Estimated by a model fitted to DFT

wurtzite AlN (P63mc), Li on Al's site next to interstitial Ni by surrogate DFT-HSE06 -> binding energy (positive if they attract) (Li_Al(0) + Ni_i(+2) → Li_Al–Ni_i(+2)) 1.53 eV
monoclinic zirconia (P2_1/c), O-Ca pair (O(i)–Ca(Zr)) by ML-estimated DFT-HSE06 (remark: shallow levels aren't counted) -> transition level below conduction band (0/-2) 3.51 eV